{"compound": "monoclinic Ac2Mo3O12", "space_group": "P21/c", "method": "ML-r2SCAN meta-GGA", "strongest infrared line wavenumber [cm-1]": 767}
{"compound": "Ta12RhGa3", "space_group": "Pmmm", "method": "ML-r2SCAN meta-GGA", "imaginary part of the interband dielectric function at 5 eV": 11.0}